Predictions of a model fitted to DFT for materials that may not exist (not first-principles results).

melt-quenched amorphous Zr-Y-Si-O-N (cation ratio Zr:Y:Si = 79:12:9, N/(N+O) = 0.5) | ML-r²SCAN+rVV10 (remark: a learned potential made the glass) | bond length averaged over all bonds 2.158 Å
(ZrO₂)₀.₅₅(TiO₂)₀.₄₅ glass | ML-r²SCAN+rVV10 (remark: a learned potential made the glass) | bond length averaged over all bonds 2.058 Å
Ga₂₈Ge₁₅Te₃₉Se₁₈ glass | ML-r²SCAN+rVV10 (remark: a learned potential made the glass) | bond length averaged over all bonds 2.598 Å
Ge₃₁As₁₅Te₂₂S₃₂ glass | ML-r²SCAN+rVV10 (remark: a learned potential made the glass) | bond length averaged over all bonds 2.431 Å
Al₀.₆₃P₀.₃₇O₀.₈₄N₀.₆₈₇ glass | ML-r²SCAN+rVV10 (remark: a learned potential made the glass) | bond length averaged over all bonds 1.781 Å
(SiO₂)₀.₇₇₃(La₂O₃)₀.₁₀₅(BaO)₀.₁₂₂ glass | ML-r²SCAN+rVV10 (remark: a learned potential made the glass) | bond length averaged over all bonds 2.064 Å
amorphous Si65Y21Al14 oxynitride with 32% N | ML-r²SCAN+rVV10 (remark: a learned potential made the glass) | bond length averaged over all bonds 1.897 Å
amorphous In61Ga18Al12Sn9 oxide | ML-r²SCAN+rVV10 (remark: a learned potential made the glass) | bond length averaged over all bonds 2.073 Å
(SnO₂)₀.₅₀₃(ZnO)₀.₄₀₄(Al₂O₃)₀.₀₉₃ glass | ML-r²SCAN+rVV10 (remark: a learned potential made the glass) | bond length averaged over all bonds 2.006 Å
amorphous In57Ga35Zn8 oxide | ML-r²SCAN+rVV10 (remark: a learned potential made the glass) | bond length averaged over all bonds 2.064 Å
(In₂O₃)₀.₄₈₁(SnO₂)₀.₅₁₉ glass | ML-r²SCAN+rVV10 (remark: a learned potential made the glass) | bond length averaged over all bonds 2.129 Å
amorphous Ge38Se38Te24 | ML-r²SCAN+rVV10 (remark: a learned potential made the glass) | bond length averaged over all bonds 2.502 Å
amorphous Si62N20H12O6 at 1.530 g/cm³ | ML-r²SCAN+rVV10 (remark: a learned potential made the glass) | bond length averaged over all bonds 2.093 Å
(WO₃)₀.₅₂₂(Nb₂O₅)₀.₁₁₁(TiO₂)₀.₂₁₁(GeO₂)₀.₁₅₆ glass | ML-r²SCAN+rVV10 (remark: a learned potential made the glass) | bond length averaged over all bonds 1.866 Å
non-crystalline Fe₅₆Co₃₁Hf₁₃ | ML-DFT (r2SCAN) (remark: a learned potential made the glass) | bond length averaged over all bonds 2.640 Å
non-crystalline Fe₅₇Co₁₆Hf₁₄Ta₁₃ | ML-DFT (r2SCAN) (remark: a learned potential made the glass) | bond length averaged over all bonds 2.703 Å